Please note that all values here are machine-learned estimates of the indicated method's results, not actual calculations or measurements. Some random noise has been added.

With the surrogate HSE06 functional, the defect binding energy (pair and separate parts all uncharged, positive means bound) for Cr at an interstitial site next to an interstitial Pd atom in GaAs works out to about 0.9 eV.
Here the binding energy (neutral pair relative to its separate neutral parts, positive if bound) for an interstitial F atom next to Cl at a site normally held by O in orthorhombic Si2N2O is given by surrogate HSE06 as 3.5 eV.
With exchange and correlation described by surrogate HSE06, the pair binding energy (energy of the isolated neutral defects minus that of the neutral pair) for the Zr-on-Al substitution and Ge substituting for La side by side in LaAlO3 (R-3c) is about 1.4 eV.
Here the neutral-pair binding energy (positive when the pair is more stable than its separate neutral parts) for the S_i defect paired with an extra Co atom between lattice sites at nearest-neighbour distance in orthorhombic Si2N2O is given by surrogate HSE06 as 4.1 eV.
Method: surrogate HSE06; property: binding energy (neutral pair relative to its separate neutral parts, positive if bound); structure: P on the Hf sublattice and the Ta_i defect side by side in HfZrO4 (Pc); value: 4.0 eV.
The surrogate HSE06 data give the defect-pair binding energy (all species neutral, positive for attraction) for a defect pair in wurtzite ZnO with a single B interstitial next to the C_i defect as 2.27 eV.
Density functional theory with surrogate HSE06 puts the pair stabilization energy (energy saved by combining two neutral defects into a neutral complex) for the nearest-neighbour configuration of Y substituting for Zn and the V_Zn defect in ZnTe at 2.1 eV.
For the pair binding strength (energy by which the neutral pair lies below its separate neutral constituents) of the first-neighbour pair formed by Cl on the O sublattice and a single Na atom replacing Cu in Cu2O, surrogate HSE06 yields 0.56 eV.
Surrogate HSE06 predicts the complex binding energy (sum of the two neutral formation energies minus that of the neutral pair) for the Cl interstitial adjacent to Si at a site normally held by Se in zinc-blende ZnSe to be 2.5 eV.
